## HfSn7O16 (Immm), Al on Hf's site
ML-DD-RSH-CAM results
remark: further charges may be stable
(0/−1) CTL above the VBM: 1.92 eV

## W$_9$N (No. 38), (113)-oriented surface
ML-RPBE results
nitrogen adsorption energy calculated with the RPBE functional: -1.86 eV

## TiSi$_2$ (111) [Fddd] grown on Se (10-10)
ML-r2SCAN+rVV10 results
remark: this method failed a lab check
work of interfacial separation: 1.24 J m-2

## trinickel boride (No. 63), (023)-oriented surface
ML-r2SCAN results
specific surface energy: 2.46 J m-2

## Ba$_4$SnTe$_5$ (No. 79)
ML-HSE06 results
ion-clamped dielectric constant: 6.54

## Bi$_2$Ge$_2$O$_7$ (No. 7), temperature: 300
ML-r2SCAN results
r2SCAN-BTE orientationally averaged lattice thermal conductivity at 300 K in the isotopically pure limit: 1.00 W/mK

## CaZn$_5$In$_5$Ag$_2$ (No. 160)
ML-r2SCAN results
compression modulus: 62 GPa

## K$_4$CuAgBi$_2$ (No. 12), bismuth vacancy
ML-DD-RSH-CAM results
remark: further charges may be stable
(+1/0) CTL above the VBM: 1.55 eV

## AlSiCN (No. 156)
ML-HSE06 results
predicted E$_g$: 4.55 eV

## LaTaIn2Cu4Pd5 (P4/mmm)
ML-r2SCAN results
predicted E$_g$: 0.00 eV

## InZn in contact with a-Al$_2$O$_3$
ML-r2SCAN results
remark: a learned potential made the glass; this method failed a lab check
metal gate effective work function: 3.86 eV

## PbHgV$_2$O$_8$ (No. 119)
ML-r2SCAN results
shear modulus: 29.4 GPa